| formula | space group | case | theory | remark | result |
|---|---|---|---|---|---|
| P-6m2 MoP(0001)/I-42m Cu2CdSnS4(001) contact | - | - | ML-r2SCAN+rVV10 with HSE06 band edges | this method failed a lab check | n-type Schottky barrier 0.4 eV |
| amorphous Al39In37Zn24 oxide | - | - | ML-r2SCAN+rVV10 | a learned potential made the glass | E 113 GPa |
| Fm-3m NiSi2(110) on Imma SiB3(110) | - | - | ML-r2SCAN+rVV10 | this method failed a lab check | interfacial work of separation 2.4 J m-2 |
| SiC | P63mc, hexagonal | Al substitutional on Si (Al_Si) | ML-HSE06 | further charges may be stable | ε(0/1-) − Ev 0.3 eV |
| Sr2MgSb2 | P42/mcm, tetragonal | - | ML-r2SCAN+rVV10 | without LO-TO splitting | highest optical phonon frequency at Γ 260 cm⁻¹ |
| OsAsP | P213, cubic | - | ML-r²SCAN | - | ΔHf -0.4 eV atom⁻¹ |
| Si0.625Ge0.25Sn0.125/Si1−xGex (x = 0.59375) heterojunction, coherently strained to (001)-oriented GaSb | - | - | ML-HSE06 with spin–orbit coupling | this method failed a lab check | conduction band offset ΔEc (positive if lower in the first layer) 0.0 eV |
| interface between AlTi and amorphous HfSiO4 | - | - | ML-r²SCAN | a learned potential made the glass; this method failed a lab check | effective metal work function 4.0 eV |